A fitted model's guesses for materials that may not exist:

1. Al0.5Zn0.5O0.76N0.33/Si: ML-r²SCAN with hybrid band edges (remark: a learned potential made the glass; this method failed a lab check) conduction band lineup (Al0.5Zn0.5O0.76N0.33 measured from Si) 0.17 eV
2. Hf2Dy2O7/GaAs: ML-r²SCAN with hybrid band edges (remark: a learned potential made the glass; this method failed a lab check; 4f levels left out) conduction band lineup (Hf2Dy2O7 measured from GaAs) 2.04 eV
3. MgO/SiGe: ML-r²SCAN with hybrid band edges (remark: a learned potential made the glass; this method failed a lab check) conduction band lineup (MgO measured from SiGe) 1.77 eV
4. amorphous Hf0.8Y0.2O1.9 on GaN: ML-r²SCAN with hybrid band edges (remark: a learned potential made the glass; this method failed a lab check) conduction band lineup (Hf0.8Y0.2O1.9 measured from GaN) 1.81 eV
5. LaScO3/single-layer MoSe2: ML-r²SCAN with hybrid band edges (remark: a learned potential made the glass; this method failed a lab check) conduction band lineup (LaScO3 measured from MoSe2) 3.20 eV
6. Ti0.7Sc0.3O1.13N0.48/SiGe: ML-r²SCAN with hybrid band edges (remark: a learned potential made the glass; this method failed a lab check) conduction band lineup (Ti0.7Sc0.3O1.13N0.48 measured from SiGe) 0.37 eV
7. Hf0.6La0.4O1.54N0.17/Si: ML-r²SCAN with hybrid band edges (remark: a learned potential made the glass; this method failed a lab check) conduction band lineup (Hf0.6La0.4O1.54N0.17 measured from Si) 1.59 eV
8. Al0.9B0.1O1.5/GaN: ML-r²SCAN with hybrid band edges (remark: a learned potential made the glass; this method failed a lab check) conduction band lineup (Al0.9B0.1O1.5 measured from GaN) 2.82 eV
9. Al0.8Lu0.2O0.33N0.78/GaN: ML-r²SCAN with hybrid band edges (remark: a learned potential made the glass; this method failed a lab check) conduction band lineup (Al0.8Lu0.2O0.33N0.78 measured from GaN) 1.15 eV
10. YO1.29N0.14/GaAs: ML-r²SCAN with hybrid band edges (remark: a learned potential made the glass; this method failed a lab check) conduction band lineup (Y1O1.29N0.14 measured from GaAs) 1.55 eV
11. Nb0.8Si0.2O1.6/GaN: ML-r²SCAN with hybrid band edges (remark: a learned potential made the glass; this method failed a lab check) conduction band lineup (Nb0.8Si0.2O1.6 measured from GaN) 0.84 eV
12. Hf0.9Sc0.1O1.95/4H-SiC: ML-r²SCAN with hybrid band edges (remark: a learned potential made the glass; this method failed a lab check) conduction band lineup (Hf0.9Sc0.1O1.95 measured from 4H-SiC) 0.86 eV